Machine-learning estimates, not calculations

Fm-3m LaSb(100) on P6/mmm NbB2(0001); ML-r2SCAN+rVV10; work of separation per unit area 2.47 J m-2
PbS(111) on AlSb(111)B; ML-r2SCAN+rVV10; work of separation per unit area 1.13 J m-2